amorphous W83Ba10P7
functional: ML-r2SCAN
remark: a learned potential made the glass; the modulus is about 15% above a fully relaxed glass's
tensile modulus: 123 GPa

amorphous titanium aluminum zirconium oxide (Al/(Ti+Al+Zr) = 0.23, Zr/(Ti+Al+Zr) = 0.17)
functional: ML-r2SCAN+rVV10
remark: a learned potential made the glass
tensile modulus: 135 GPa

amorphous bismuth zirconium boron oxide (Zr/(Bi+Zr+B) = 0.35, B/(Bi+Zr+B) = 0.26)
functional: ML-r2SCAN+rVV10
remark: a learned potential made the glass
tensile modulus: 69 GPa

Ca-Ti-La metallic glass (27 at.% Ti and 16 at.% La, balance Ca)
functional: ML-r2SCAN
remark: a learned potential made the glass; the modulus is about 15% above a fully relaxed glass's
tensile modulus: 22.3 GPa

amorphous Fe64In29W7
functional: ML-r2SCAN
remark: a learned potential made the glass; the modulus is about 15% above a fully relaxed glass's
tensile modulus: 93 GPa

amorphous hafnium niobium zirconium oxide (Nb/(Hf+Nb+Zr) = 0.27, Zr/(Hf+Nb+Zr) = 0.11)
functional: ML-r2SCAN+rVV10
remark: a learned potential made the glass
tensile modulus: 128 GPa

a-Te-Al-Se (15 at.% Al and 2 at.% Se, balance Te)
functional: ML-r2SCAN+rVV10
remark: a learned potential made the glass
tensile modulus: 20.7 GPa

amorphous lanthanum strontium zinc titanium oxide (Sr/(La+Sr+Zn+Ti) = 0.18, Zn/(La+Sr+Zn+Ti) = 0.18, Ti/(La+Sr+Zn+Ti) = 0.16)
functional: ML-r2SCAN+rVV10
remark: a learned potential made the glass
tensile modulus: 76 GPa

amorphous Mo58N42 at 2.725 g/cm³
functional: ML-r2SCAN+rVV10
remark: a learned potential made the glass
tensile modulus: 290 GPa

amorphous Si80Nb20 oxynitride with 38% N
functional: ML-r2SCAN+rVV10
remark: a learned potential made the glass
tensile modulus: 123 GPa

amorphous La45Co28Zr15Si12 oxide
functional: ML-r2SCAN+rVV10
remark: a learned potential made the glass
tensile modulus: 86 GPa

amorphous Sn16Te84
functional: ML-r2SCAN+rVV10
remark: a learned potential made the glass
tensile modulus: 21.7 GPa

a-HfAlON (28 at.% Hf, 8.4 at.% Al, 54.1 at.% O and 9.6 at.% N)
functional: ML-r2SCAN+rVV10
remark: a learned potential made the glass
tensile modulus: 160 GPa

a-Te-Se-Ga (28 at.% Se and 11 at.% Ga, balance Te)
functional: ML-r2SCAN+rVV10
remark: a learned potential made the glass
tensile modulus: 20.3 GPa

a-AlHfZrON (17.2 at.% Al, 14.9 at.% Hf, 5.2 at.% Zr, 55.8 at.% O and 6.9 at.% N)
functional: ML-r2SCAN+rVV10
remark: a learned potential made the glass
tensile modulus: 155 GPa

Co-Au-Fe-Ba metallic glass (18 at.% Au, 17 at.% Fe and 15 at.% Ba, balance Co)
functional: ML-r2SCAN
remark: a learned potential made the glass; the modulus is about 15% above a fully relaxed glass's
tensile modulus: 59 GPa

amorphous Mo44In35Si21 oxide
functional: ML-r2SCAN+rVV10
remark: a learned potential made the glass
tensile modulus: 60 GPa

a-B-Te-C-H (34 at.% Te, 17 at.% C and 5 at.% H, balance B, ρ = 2.195 g/cm³)
functional: ML-r2SCAN+rVV10
remark: a learned potential made the glass
tensile modulus: 80 GPa

amorphous Si52B32Ba16 oxynitride with 14% N
functional: ML-r2SCAN+rVV10
remark: a learned potential made the glass
tensile modulus: 56 GPa

amorphous P52B22Co26
functional: ML-r2SCAN
remark: a learned potential made the glass; the modulus is about 15% above a fully relaxed glass's
tensile modulus: 125 GPa

amorphous Si87Ca13 oxynitride with 36% N
functional: ML-r2SCAN+rVV10
remark: a learned potential made the glass
tensile modulus: 117 GPa

amorphous Al46Y45Nb9 oxide
functional: ML-r2SCAN+rVV10
remark: a learned potential made the glass
tensile modulus: 121 GPa

amorphous Zr60Al40 oxynitride with 66% N
functional: ML-r2SCAN+rVV10
remark: a learned potential made the glass
tensile modulus: 160 GPa

amorphous lanthanum silicon yttrium oxide (Si/(La+Si+Y) = 0.43, Y/(La+Si+Y) = 0.11)
functional: ML-r2SCAN+rVV10
remark: a learned potential made the glass
tensile modulus: 80 GPa